# Machine-learning estimates for possibly hypothetical materials (not calculations)

compound & method & interfacial energy per unit area (γ_int) [J/m^2] \\
\hline
PdCoO₂/3C-SiC(110) stack & ML-r²SCAN & -2.03 \\
ZrPt₃/AlP(001) stack & ML-r²SCAN & 0.77 \\
PdCu₃/AlAs(110) stack & ML-r²SCAN & 0.72 \\
InP3 on GaAs(001) & ML-r²SCAN & 0.76 \\
Zr5Si3 on Ge(110) & ML-r²SCAN & 0.36 \\
TaPt₃/AlGaSb₂(110) stack & ML-r²SCAN & 0.34 \\
VPd₂/6H-SiC(000-1) stack & ML-r²SCAN & 1.10 \\
Rh2Ge on InGaAs2(110) & ML-r²SCAN & 0.63 \\
GdSi on CdS(000-1) & ML-r²SCAN & -1.54 \\
LaH2 on CdZnTe2(001) & ML-r²SCAN & -1.07 \\
AuCu₃/α-Ga₂O₃(11-20) stack & ML-r²SCAN & 1.73 \\
NiSb₂/InAlAs₂(110) stack & ML-r²SCAN & 0.80 \\
PdGa on β-Ga2O3(100) & ML-r²SCAN & 1.59 \\
IrO₂/AlN(10-10) stack & ML-r²SCAN & -1.46 \\
Eu on CdSe(0001) & ML-r²SCAN & -4.52 \\
Sr5Ge3 on GaAs(110) & ML-r²SCAN & -0.39 \\